Estimates from a network trained on simulations for known or invented materials (not first-principles results)

Task: estimate the ML-HSE06 result for BScMoO<sub>6</sub> (P312, #149).
Answer: ε<sub>∞</sub> 4.81

Q: What does ML-r²SCAN give for TiNi<sub>6</sub>Cu (P4/mmm, #123)?
A: The bulk elastic modulus is 208 GPa.

Task: estimate the ML-r2SCAN+rVV10 with HSE06 band edges result for the interface between Ni (001) and MgO (001).
Answer: n-type Schottky barrier height 3.38 eV

Task: estimate the ML-r2SCAN+U result for SrNi<sub>7</sub>V<sub>16</sub>O<sub>48</sub> (P-1, #2).
Answer: bulk elastic modulus 78 GPa

Q: What does an ML model of the study of a defect (r2SCAN, against HSE06's band edges) give for chromium at the titanium position in NdAgTi<sub>2</sub>O<sub>6</sub> (Pmc2<sub>1</sub>, #26) (remark: further charges may be stable)?
A: The defect formation energy (DFE) with E<sub>F</sub> at the center of the band gap, under defect-favoring growth conditions is 0.23 eV.

Task: estimate the ML-r²SCAN result for Ca<sub>2</sub>AgGaO<sub>4</sub> (P4/mbm, #127).
Answer: bulk elastic modulus 114 GPa

Q: What does ML-r2SCAN+rVV10 give for Ag(001) on NiSi(011) (MnP structure) (remark: this method failed a lab check)?
A: The ideal work of separation is 2.21 J/m².

Task: estimate the ML-HSE06 result for Bi<sub>15</sub>YO<sub>24</sub> (Pm, #6).
Answer: estimated band gap E<sub>g</sub> 2.62 eV

Q: What does ML-r2SCAN+rVV10 give for C<sub>14</sub>H<sub>11</sub>Mg<sub>5</sub> (P-1, #2)?
A: The hole effective mass m<sub>p</sub>* is 2.56 mₑ.

Task: estimate the ML-PBEsol+U result for Ca<sub>3</sub>NiO<sub>4</sub> (Pm-3m, #221) (remark: without LO-TO splitting).
Answer: ω<sub>max</sub>(Γ) 430 cm-1

Q: What does an ML model of the study of a defect (r2SCAN, against HSE06's band edges) give for Sn on In's site in InAlN2 (Pmc21) (remark: further charges may be stable)?
A: The defect formation energy (DFE) with E<sub>F</sub> at the center of the band gap, under defect-favoring growth conditions is -0.47 eV.

Task: estimate the ML-HSE06, on the structure from r2SCAN+U result for MoSi<sub>2</sub>O<sub>7</sub> (Pnnm, #58).
Answer: electronic contribution to the relative permittivity at the HSE06 level 2.85

Task: estimate the ML-r2SCAN+U result for InCr<sub>2</sub>O<sub>6</sub> (P-1, #2) (temperature: 300 K).
Answer: k<sub>L</sub> (no isotope scattering) 6.3 W/m-K

Task: estimate the ML-r2SCAN with HSE06's shift result for non-crystalline TeO<sub>2</sub>–Y<sub>2</sub>O<sub>3</sub>–HfO<sub>2</sub>–ZrO<sub>2</sub> (70.8 mol% TeO<sub>2</sub>, 12.4 mol% Y<sub>2</sub>O<sub>3</sub>, 10.1 mol% HfO<sub>2</sub>, 6.7 mol% ZrO<sub>2</sub>) (remark: a learned potential made the glass; this method failed a lab check).
Answer: estimated Tauc optical gap 3.78 eV

Task: estimate the ML-r2SCAN+rVV10 result for the (001) surface of BiCu<sub>4</sub>O<sub>4</sub> (C2/m, #12).
Answer: electron work function 4.48 eV

Task: estimate the ML-r²SCAN result for amorphous Hf84Si13Ti3 oxide (remark: a learned potential made the glass).
Answer: zero-frequency dielectric constant 16.7